Surrogate-model predictions

Compound	Theory	Remark	Work of separation [J/m2]
Pm-3m TbHg(111) on P63/mmc AuSn(0001)	ML-predicted r²SCAN+rVV10	-	3.01
P63/mmc PtSn(10-11) on Fm-3m CaSe(100)	ML-predicted r²SCAN+rVV10	this method failed a lab check: work of separation	1.2
Im-3m V(110) on Pnma YAlO3(110)	ML-predicted r²SCAN+rVV10	this method failed a lab check: work of separation	2.12
P-3m1 BaMg2P2(10-11) on Fm-3m Li2O(111)	ML-predicted r²SCAN+rVV10	-	0.54
cubic KTaO₃(110)/cubic GaAs(110) interface	ML-predicted r²SCAN+rVV10	-	1.08
monoclinic MoTe₂(001)/cubic NbO(110) interface	ML-predicted r²SCAN+rVV10	-	0.77
cubic LuIr₂(110)/cubic Ca₂Nb₂O₇(110) interface	ML-predicted r²SCAN+rVV10	this method failed a lab check: work of separation	1.61
Pm-3n Mo3Ga(110) on P4/nmm ZrS(001)	ML-predicted r²SCAN+rVV10	-	2.15
tetragonal LaCuOSe(101)/monoclinic As₂Te₃(100) interface	ML-predicted r²SCAN+rVV10	-	0.64
Cu(111) on Ti-ended Ti2SnC(0001) (211 MAX structure)	ML-predicted r²SCAN+rVV10	this method has passed no lab check, and failed one on pairs that react	4.16
tetragonal MgF₂(101)/orthorhombic InS(010) interface	ML-predicted r²SCAN+rVV10	-	0.66
cubic SrHg(110)/orthorhombic Cr₃C₂(100) interface	ML-predicted r²SCAN+rVV10	-	2.33
cubic ScRh₃(100)/orthorhombic Ag₃Sn(100) interface	ML-predicted r²SCAN+rVV10	-	3.36
orthorhombic CaTiO₃(100)/monoclinic Y₂Si₂O₇(110) interface	ML-predicted r²SCAN+rVV10	-	1.02
TaN(10-11) [P-62m]/monoclinic Bi₂O₃(010) interface	ML-predicted r²SCAN+rVV10	this method failed a lab check: work of separation	1.37
cubic FeNi₃(110)/tetragonal InGaP₂(112) [zincblende (110)] interface	ML-predicted r²SCAN+rVV10	this method failed a lab check: work of separation	2.69
monoclinic Pt₃Si(10-1)/rhombohedral RbLaO₂(10-14) interface	ML-predicted r²SCAN+rVV10	this method failed a lab check: work of separation	1.64
Pnma IrGe(011) on Fd-3m LiZn(111)	ML-predicted r²SCAN+rVV10	-	2.29
N-terminated antiperovskite-type Ti₃AlN(111)–Al(111) interface	ML-predicted r²SCAN+rVV10	this method has passed no lab check, and failed one on pairs that react	2.26
anti-anatase-type Mo₂N(001)–Li(110) interface	ML-predicted r²SCAN+rVV10	this method has passed no lab check, and failed one on pairs that react	2.29
cubic ScB₁₂(111)/orthorhombic W₂C(010) interface	ML-predicted r²SCAN+rVV10	-	5.36
cubic Ir(110)/tetragonal CsAgO(110) interface	ML-predicted r²SCAN+rVV10	this method failed a lab check: work of separation	1.1
cubic LuS(100)/SnSe(010) [Cmcm] interface	ML-predicted r²SCAN+rVV10	this method failed a lab check: work of separation	0.84
Pm-3m Ti3InN(100) on P21/c TaON(111)	ML-predicted r²SCAN+rVV10	this method failed a lab check: work of separation	3.01
trigonal Sc₂C(01-11)/rhombohedral SbI₃(0001) interface	ML-predicted r²SCAN+rVV10	this method failed a lab check: work of separation	1.53
cubic LaPt₂(111)/cubic ZrIr₃(111) interface	ML-predicted r²SCAN+rVV10	-	4.06
cubic Pd₁₆S₇(110)/orthorhombic RbO(011) interface	ML-predicted r²SCAN+rVV10	this method failed a lab check: work of separation	0.82
rhombohedral Pt₃Te₄(0001)/tetragonal KInTe₂(110) interface	ML-predicted r²SCAN+rVV10	this method failed a lab check: work of separation	0.32
cubic YH₂(111)/cubic K₂Se(111) interface	ML-predicted r²SCAN+rVV10	this method failed a lab check: work of separation	0.24
monoclinic ScNbO₄(010)/trigonal Li₂ZrF₆(10-10) interface	ML-predicted r²SCAN+rVV10	-	1.23
cubic TlBr(100)/tetragonal LaOF(100) interface	ML-predicted r²SCAN+rVV10	-	0.57
Pm-3m YbHg(110) on Pnma TiB(210)	ML-predicted r²SCAN+rVV10	-	2.17